Formula	Space group	System	Theory	Remark	Result
Al2Ca3O6	#139	-	ML-r2SCAN	-	B_0 147 GPa
YGe	Cmcm	neutral Ge vacancy, Ge-rich	ML-r2SCAN	-	E_form 2.5 eV
GeO6Ta2	#14	-	ML-r2SCAN	-	static dielectric constant κ 40
LaZn5 on 4H-SiC(000-1)	-	-	ML-r2SCAN with HSE06 band edges	this method failed a lab check	electron injection barrier 2.3 eV